Approximate values from a learned model for real and hypothetical materials.

TlIr₂O₆ in No. 227 was studied in ML-r²SCAN, where its plasma frequency equals 1.4 eV. LaY₄Ge₁₁Ir₂Pd₆Pt₅ in No. 25 was studied in ML-r²SCAN, where its plasma frequency equals 3.4 eV. NdCo6Ni10As12Os4 in Im-3 was studied in ML-r²SCAN, where its plasma frequency equals 1.9 eV. Within ML-r²SCAN+rVV10, Ba₂Ir₄SiSb₃ in No. 115 is found to have a plasma frequency of 3.5 eV. Nb₂RuNi₅ in No. 55 was studied in ML-r²SCAN, where its plasma frequency equals 2.7 eV. Within ML-r²SCAN+rVV10, La6AuTe2 in P-62m is found to have a plasma frequency of 2.0 eV. BaAg₂ZnSn in No. 44 was studied in ML-r²SCAN, where its plasma frequency equals 4.1 eV. Within ML-r²SCAN, ZrAu4Al3 in R-3m is found to have a plasma frequency of 4.9 eV.